# Properties predicted by machine learning for possibly hypothetical materials

ML-r2SCAN meta-GGA predicts that ScY2As in Cmcm, #63 has an elastic constant (C13) of 43 GPa.
ML-r2SCAN meta-GGA predicts that BaClGa3 in I4mm has an elastic constant (C13) of 28 GPa.
ML-r2SCAN meta-GGA predicts that YMg2ZrAu4 in P4/mmm, #123 has an elastic constant (C13) of 94 GPa.
ML-r2SCAN+U gives Ba3AlSn2O9 in P6_3/mmc, #194 an elastic constant (C13) of 78 GPa.
ML-r2SCAN meta-GGA gives Ni4Pt2GaSi in P-4m2, #115 an elastic constant (C13) of 194 GPa.
ML-r2SCAN meta-GGA gives Zr2Zn10Ga15Ag2Pd in Cmmm, #65 an elastic constant (C13) of 67 GPa.
ML-r2SCAN meta-GGA predicts that Ba5In4Ir in P4/mmm, #123 has an elastic constant (C13) of 22 GPa.
ML-r2SCAN meta-GGA predicts that Sr2RuC4 in Ibam, #72 has an elastic constant (C13) of 57 GPa.
ML-r2SCAN+U predicts that Zn2ScO4 in Imma has an elastic constant (C13) of 124 GPa.
ML-r2SCAN meta-GGA predicts that Zr2NbAg in P4/mmm, #123 has an elastic constant (C13) of 94 GPa.
ML-r2SCAN meta-GGA predicts that La3Zn3Sn2 in Cmcm, #63 has an elastic constant (C13) of 35 GPa.
ML-r2SCAN meta-GGA gives Y2Zr3BRh4 in P4mm, #99 an elastic constant (C13) of 103 GPa.
ML-r2SCAN+rVV10 predicts that TiMoH6C7O3 in P2_1/c, #14 has an elastic constant (C13) of 12 GPa.
ML-r2SCAN meta-GGA gives BaIr2GeP in I4mm, #107 an elastic constant (C13) of 52 GPa.
ML-r2SCAN meta-GGA gives MnIrAs4 in P2/m, #10 an elastic constant (C13) of 57 GPa.
ML-r2SCAN meta-GGA predicts that BaNi2SnGe in P4/nmm has an elastic constant (C13) of 59 GPa.